ML-r²SCAN gives La3Cr on top of a-HfO2 (remark: a learned potential made the glass) a work per unit area to separate the interface without relaxation of 3.10 J m-2.
ML-r²SCAN predicts that a (001)-oriented surface of CuNiIn4 in P4/mmm, tetragonal has a WF of 4.15 eV.
ML-r²SCAN+U predicts that MnCaSeO4 in P4/mmm, tetragonal has a G-modulus of 37.4 GPa.
ML-r²SCAN gives the amorphous SiO2/HfO2 interface modified by an oxide layer of 75 at.% Th and 25 at.% B on a cation basis (remark: a learned potential made the glass; this method failed a lab check; the HfO2 is largely crystalline) a threshold voltage shift of -0.379 V.
ML-r²SCAN with hybrid band edges gives 4H-SiC with an a-Be0.7Mg0.3O1.3 overlayer (remark: a learned potential made the glass; this method failed a lab check) a CBO (Be0.7Mg0.3O1.3 relative to 4H-SiC) of 1.46 eV.
ML-r²SCAN gives Fe2MgY5Ca2Ba in P1, triclinic an estimated bandgap of 0.00 eV.
an ML model of a dielectric-dependent hybrid + spin-orbit coupling gives the interface of NaxAg1−xSbO3 (x = 0.5) with BaSnO3 on a (001) Sr0.5Pb0.5TiO3 substrate (remark: this method failed a lab check) a valence-band edge of Na0.5Ag0.5SbO3 above that of BaSnO3 of 1.16 eV.
ML-HSE06 predicts that non-crystalline Ga14Si13S58Se15 (remark: a learned potential made the glass) has an estimated E_gap (excl. tail states) of 2.59 eV.